At the ML-HSE06 hybrid DFT level, Al replacing Mg in tetragonal ordered MgSn$_{0.5}$Si$_{0.5}$P$_{2}$ (I-4, tetragonal) (remark: further charges may be stable) shows a transition level ε(+1/0) measured from the VBM of 2.27 eV.
At the ML-r²SCAN with HSE06 band edges level, F on S's site in Zn3Se2S (Cc) (in the growth that favours it most) (remark: further charges may be stable) shows a formation energy (E$_{F}$ = E$_{g}$/2) of 1.02 eV.
According to ML-r²SCAN+rVV10 with HSE06 band edges, the trirutile MgSb$_{2}$O$_{6}$(100)/orthorhombic CsPbBr$_{3}$(010) heterojunction, coincidence cell 2 has a valence band offset (MgSb$_{2}$O$_{6}$ relative to CsPbBr$_{3}$) of -2.98 eV.
At the ML-r²SCAN+U level, BiSeBO6 (P42nm) shows an average electron effective mass of 0.77 m_0.
At the ML-r²SCAN+rVV10 level, amorphous Ti-Bi-Nb-O (cation ratio Ti:Bi:Nb = 45:36:19) (remark: a learned potential made the glass) shows a ρ of 6.07 g/cm^3.
According to ML-r²SCAN+rVV10, the MnSeO$_{3}$ homobilayer (remark: this method failed a lab check) has a work of separation of 0.374 J m-2.
At the ML-r2SCAN meta-GGA level, Ba2Cu2US5 (C2/m) shows an estimated band gap of 0.46 eV.
At the ML-r²SCAN+U+rVV10 level, rhombohedral nickel dibromide (R-3m, rhombohedral) (remark: without LO-TO splitting) shows a highest Γ-point phonon frequency of 228 1/cm.